Machine-learning estimates, not calculations

Q: What does estimated r2SCAN+rVV10 give for the ZrGe₂(010) [Cmcm]/CuS₂(110) [Pa-3] interface?
A: The work of interfacial separation is 2.64 J m-2.

Task: estimate the estimated r2SCAN+rVV10 result for CoAl(110) on C-ended Ti3AlC(111) (antiperovskite structure) (remark: this method has passed no lab check, and failed one on pairs that react).
Answer: work of separation (WoS) 4.06 J m-2

Task: estimate the estimated r2SCAN+rVV10 result for I4/mcm Ni2B(101) on Pna21 ZnGeN2(100) (remark: this method failed a lab check: work of separation).
Answer: work of interfacial separation 2.69 J m-2

Task: estimate the estimated r2SCAN+rVV10 result for the Ag(110) [Fm-3m]/YB₄(100) [P4/mbm] interface.
Answer: work of interfacial separation 2.33 J m-2

Task: estimate the estimated r2SCAN+rVV10 result for the Ta₂AlC(0001) [P6₃/mmc]/WS₂(0001) [P6₃/mmc] interface (remark: this method failed a lab check: work of separation).
Answer: work of interfacial separation 2.19 J m-2

Task: estimate the estimated r2SCAN+rVV10 result for the LaRh(001) [Cmcm]/InP(100) [F-43m] interface (remark: this method failed a lab check: work of separation).
Answer: work of interfacial separation 2.88 J m-2

Task: estimate the estimated r2SCAN+rVV10 result for P42/mnm GeO2(110) on P63mc InN(11-20).
Answer: work of interfacial separation 1.17 J m-2

Task: estimate the estimated r2SCAN+rVV10 result for the Cu₃Au(110) [Pm-3m]/HfB₂(0001) [P6/mmm] interface.
Answer: work of interfacial separation 4.22 J m-2

Task: estimate the estimated r2SCAN+rVV10 result for a Ce(111) coating on LiNbO₃(11−20) (remark: this method failed a lab check: a work of adhesion's change between two substrates).
Answer: work of separation (WoS) 2.02 J m-2

Q: What does estimated r2SCAN+rVV10 give for a Ba(110) coating on IrO₂(100) (remark: this method has passed no lab check, and failed one on pairs that react)?
A: The work of separation (WoS) is 3.51 J m-2.

Q: What does estimated r2SCAN+rVV10 give for the Co(0001) [P6₃/mmc]/YGe₃(001) [Cmcm] interface?
A: The work of interfacial separation is 2.91 J m-2.

Task: estimate the estimated r2SCAN+rVV10 result for the Mo₂C(111) [Pbcn]/LiPb(10-11) [R-3m] interface.
Answer: work of interfacial separation 2.44 J m-2